Machine-learning estimates, not calculations

Hf0.5Zr0.5O2 in hafnia's polar orthorhombic form, with Hf and Zr in alternate (001) planes, complex of the Li-on-Hf substitution and substitutional La on the Zr site at nearest-neighbour separation / ML-estimated HSE06 / energy gain upon La_Zr(+1) + Li_Hf(+1) → La_Zr–Li_Hf(+2): 1.44 eV
rutile SnO2, O occupying one Sn site in the first coordination shell of substitutional Nb on the Sn site / surrogate HSE06 / binding energy (attraction positive) for Nb_Sn(+1) + O_Sn(-1) → Nb_Sn–O_Sn(0): 1.28 eV
polar orthorhombic HfO2, nearest-neighbour pair of an extra O atom between lattice sites and substitutional B on the Hf site / estimated HSE06 / energy gain upon B_Hf(0) + O_i(0) → B_Hf–O_i(0): 1.36 eV
silicon, interstitial chlorine next to an extra, interstitial nickel atom / ML-HSE06 / complex binding energy with E_F at the valence band's top: 0.27 eV
antiferrodistortive SrTiO3, nearest-neighbor pair of a Hf_Ti substitution and Cd substituting for Ti / estimated HSE06 / association energy for Cd_Ti(0) + Hf_Ti(0) → Cd_Ti–Hf_Ti(0): 0.01 eV
hafnon (HfSiO4), Be_Si-N_O complex / ML-predicted HSE06 / pair binding energy at total charge +2: 4.33 eV
rutile GeO2, O_Ge-W_Ge complex / ML-estimated HSE06 / binding energy of the pair in charge state +3: 0.12 eV
β-Ga2O3, interstitial F next to interstitial N / ML-estimated HSE06 / reaction energy gain for F_i(0) + N_i(+2) → F_i–N_i(+2): 0.67 eV
wurtzite GaN in P63mc, complex of Li at a Ga site and a K atom at an interstitial site / ML-HSE06 / association energy for Li_Ga(-1) + K_i(+1) → Li_Ga–K_i(0): 1.21 eV
4H-SiC, P on the Si sublattice immediately neighbouring Cl occupying one Si site / ML-estimated HSE06 / binding energy, neutral complex from neutral partners: 1.55 eV
wurtzite AlN, complex of substitutional La on the Al sublattice and Mg at an Al site / surrogate HSE06 / energy lowering upon pairing, La_Al(0) + Mg_Al(-1) → La_Al–Mg_Al(-1): 0 eV
rhombohedral perovskite LaAlO3, Ca on La's site next to S on O's site / ML-HSE06 / defect-pair binding energy for Ca_La(-1) + S_O(0) → Ca_La–S_O(-1): 0.24 eV